Calculated results with some random noise added

monoclinic HfO2, Ti at a site normally held by Hf directly beside substitutional S on the O site | approximate HSE06 | binding energy with the Fermi level at mid-gap 0.55 eV